Output of a DFT surrogate for real and hypothetical materials.

Calculations on manganese in silver at 600 K with ML-r2SCAN yield a free energy of segregation to grain boundaries of 0.0 eV.
With ML-r2SCAN, we obtain for Pd in Mo at 600 K a free energy of segregation to grain boundaries of -1.2 eV.